Surrogate-model predictions

Compound & Method & Remark & Work of separation [J m⁻²] \\
\hline
P6/mmm YGa2(0001) on P6/mmm HfB2(11-20) & surrogate r2SCAN+rVV10 & - & 3 \\
orthorhombic CuSe2(010) grown on cubic KCl(100) & surrogate r2SCAN+rVV10 & this method failed a lab check: work of separation & 0.2 \\
tetragonal W2B(101) grown on monoclinic TaSb2(001) & surrogate r2SCAN+rVV10 & - & 4.1 \\
I4/mmm Gd2BiO2(101) on P-6m2 WC(10-10) & surrogate r2SCAN+rVV10 & - & 1.8 \\
Fm-3m Ni(100) on P63/mmc BaNiO3(11-20) & surrogate r2SCAN+rVV10 & this method failed a lab check: work of separation & 2 \\
trigonal SiTe2(01-11) grown on tetragonal Nb4N5(100) & surrogate r2SCAN+rVV10 & - & 1.5 \\
P42/nmc Nb4O5(100) on Fm-3m Pb(100) & surrogate r2SCAN+rVV10 & - & 1.7 \\
antifluorite Na2O(111) grown on rhombohedral RbLuS2(0001) & surrogate r2SCAN+rVV10 & - & 0.5 \\
ζ-Fe2N-type V2C(110) grown on tetragonal Ca2ZnN2(001) & surrogate r2SCAN+rVV10 & this method failed a lab check: work of separation & 2.5 \\
hexagonal LaCu2(0001) grown on rhombohedral Ni3Se2(01-12) & surrogate r2SCAN+rVV10 & - & 2.2 \\
P63/mmc TiSe(10-10) on Fd-3m LaPt2(111) & surrogate r2SCAN+rVV10 & - & 1.8 \\
Pnma FeB(001) on P63mc MoN(10-10) & surrogate r2SCAN+rVV10 & - & 4 \\